Rough figures, taken from calculations and perturbed at random.

Within the approximate hybrid DFT (HSE06) approximation, the binding energy of the complex (neutral pair from neutral constituents, > 0 is attractive) for Al on Si's site next to interstitial O in beta-Si3N4 (P63/m) takes the value 0.4 eV.
Entry for lead in titanium at 600 K: approximate DFT (r2SCAN) strongest segregation energy = -0.86 eV.
The unrelaxed work of separation obtained with approximate DFT (r2SCAN) for InMo on amorphous Al2O3 (remark: a learned potential made the glass) is 0.19 J m⁻².
The E$_{seg}$ (from bulk Si) that approximate hybrid DFT (HSE06) assigns to P replacing Ge or Si at the interface between Ge and the Si(001) substrate (1.69·10¹⁴ at./cm²) is about 0.0 eV.
Question: For GaS on SnS (remark: this method failed a lab check: barrier for holes), what is the valence-band offset (SnS minus GaS) in approximate r2SCAN+rVV10 with HSE06 band edges? Answer: 1.99 eV.
For diffusion of the Pd$_\text{Ni}$-V$_\text{Ni}$ complex in fcc Ni, approximate DFT (r2SCAN) gives the activation energy for diffusion (E$_a$) as about 1.95 eV.
For an yttrium–vacancy defect pair (Y$_\text{Ca}$–V$_\text{F}$) in fluorite CaF$_2$ (remark: at or just beyond a band edge in HSE06), we find the approximate DFT (r2SCAN) (-2/-1) level relative to the valence band maximum to be about 8.32 eV.
In this work, the unrelaxed work of separation for CdPt on amorphous Al2O3 (remark: a learned potential made the glass) at the approximate DFT (r2SCAN) level is about 0.97 J m⁻².
Modelling the InAs$_{1-x}$P$_x$ (x = 0.9375)/In$_x$Ga$_{1-x}$As (x = 0.75) heterojunction grown on In$_{0.75}$Ga$_{0.25}$As(001) with approximate HSE06 + SOC, one finds that the conduction-band offset (In$_{0.75}$Ga$_{0.25}$As minus InAs$_{0.0625}$P$_{0.9375}$) is about -0.3 eV.
Result for Mn substituting for Al or Ga at the Al$_{0.25}$Ga$_{0.75}$As/GaAs(001) interface (1.56·10¹⁴ at./cm²), approximate hybrid DFT (HSE06) level, energy relative to the main interface site (Ga site, third atomic layer of GaAs): about -0.05 eV.
Here the metastable (-3/-2) level relative to the valence band maximum for P on Si's site next to P on Si's site in ZrSiO4 (I41/amd) is given by approximate DFT (r2SCAN) as about 5.6 eV.
Q: What is the approximate hybrid DFT (HSE06) E$_{seg}$ (from bulk Ge) for substitutional N on Ge or Si sites at the Si$_{0.5}$Ge$_{0.5}$/Ge(001) interface (1.55·10¹⁴ at./cm²) (remark: another sort of site lies lower; the alloy is an ordered stand-in)? A: -0.57 eV.
